crystal & space group & case & method & vacancy-induced change in total magnetic moment [μB] \\
\hline
Sr₂Pt₂Ga & C2/c & Va_Sr× center & ML-r2SCAN & -0.001 \\
Mg₂Zn₃Te₂S₆ & P4/n & Va_Mg× center & ML-r2SCAN & 0.004 \\
TlGe₃SbSe₅ & Cm & Va_Se× center & ML-r2SCAN+rVV10 & 0.001 \\
Fe₃Pd₂ & I4/mmm & Va_Fe× center & ML-r2SCAN & -2.703 \\
MgCoAg₄Ge₃S₁₀ & P1̄ & Va_Ag× center & ML-r2SCAN & 0.010 \\
Fe₄CoAl & P4/mmm & Va_Co× center & ML-r2SCAN & -1.389 \\
SrFeSi₂O₆ & Ama2 & Va_O× center & ML-r2SCAN+U & 0.001 \\
CrNb₃O₆ & R3̄ & Va_O× center & ML-r2SCAN+U & 0.005 \\
RbAlTe₂ & I4/mcm & Va_Te× center & ML-r2SCAN+rVV10 & 0.002 \\
SbHf₂N₃ & P3̄m1 & Va_N× center & ML-r2SCAN & -0.002 \\
Ba₂GaNbO₆ & Fm3̄m & Va_O× center & ML-r2SCAN & 0.004 \\
AsRu₂SO₇ & P4₁ & Va_O× center & ML-r2SCAN & 0.008 \\
Y₂₇AsN₂₆ & Fm3̄m & Va_N× center & ML-r2SCAN & 0.005 \\
Mg₂AgAuHfP₄ & Pccm & Va_Ag× center & ML-r2SCAN & 0.001 \\
Ag₄(SeO₄)Te & P2₁3 & Va_O× center & ML-r2SCAN & 0.000 \\
Hf₈CrN₂ & C2/m & Va_N× center & ML-r2SCAN & 0.012 \\
CaY₇Ag₂SnSi₆As₃ & Cm & Va_Y× center & ML-r2SCAN & -0.004 \\
Ni₂ScTe₃ & C2/m & Va_Ni× center & ML-r2SCAN+rVV10 & 0.000 \\
AgLaSe₂ & P2₁2₁2₁ & Va_Se× center & ML-r2SCAN+rVV10 & 0.001 \\
ScTi₃Ni₃Pt₉ & C2/m & Va_Ni× center & ML-r2SCAN & -0.085 \\
La₂CoRe₃In₄ & P4₂/mcm & Va_La× center & ML-r2SCAN & 0.006 \\
ordered Zr₀.₈₁₂₅Ti₀.₁₈₇₅N & Pm3̄m & Va_N× center & ML-PBEsol & 0.000 \\
BaInO & Pbcm & Va_O× center & ML-r2SCAN & -0.003 \\
WPtS₄ & Pm & Va_S× center & ML-HSE06+D3 & -0.001 \\